Estimates for ideal, clean interfaces

Calculations on P63/mcm Zr5Si3(10-10) on P41212 MgAs4(101) with surrogate r2SCAN+rVV10 (remark: this method failed a lab check: work of separation) yield an interface separation energy of 2.43 J m⁻². With surrogate r2SCAN+rVV10, we obtain for Pm-3m YZn(100) on P63/mmc Tm(10-10) an interface separation energy of 2.56 J m⁻². With surrogate r2SCAN+rVV10, we obtain for HgIn (01-12) deposited on YScO3 (110) (remark: this method failed a lab check: work of separation) an interface separation energy of 0.88 J m⁻². Calculations on Pm-3m SrTl(110) on P63/mmc NiSb(0001) with surrogate r2SCAN+rVV10 yield an interface separation energy of 2.2 J m⁻². Calculations on Ru (10-10) deposited on TlInTe2 (110) with surrogate r2SCAN+rVV10 (remark: this method failed a lab check: work of separation) yield an interface separation energy of 2.52 J m⁻². With surrogate r2SCAN+rVV10, we obtain for NdS2 (010) deposited on BaSrTi2O6 (110) [perovskite (100)] an interface separation energy of 1.14 J m⁻². Calculations on CuInTe2 (001) deposited on TbNiSb (100) with surrogate r2SCAN+rVV10 yield an interface separation energy of 1.58 J m⁻². Calculations on Mo2B (001) deposited on YPt3 (110) with surrogate r2SCAN+rVV10 yield an interface separation energy of 4.99 J m⁻². With surrogate r2SCAN+rVV10, we obtain for Ir (111) on ZnWO4 (010) (wolframite structure) (remark: this method failed a lab check: a work of adhesion's change between two substrates) a work of interfacial separation per unit area of 1.03 J m⁻². With surrogate r2SCAN+rVV10, we obtain for PtCoO2 (01-12) deposited on FeCo (110) an interface separation energy of 3.19 J m⁻². Calculations on Co2MnAl (111) deposited on TaN (10-10) [P-6m2] with surrogate r2SCAN+rVV10 yield an interface separation energy of 3.41 J m⁻². Calculations on Al (001) on B-ended ReB2 (0001) (rhenium diboride structure) with surrogate r2SCAN+rVV10 (remark: this method has passed no lab check, and failed one on pairs that react) yield a work of interfacial separation per unit area of 2.21 J m⁻².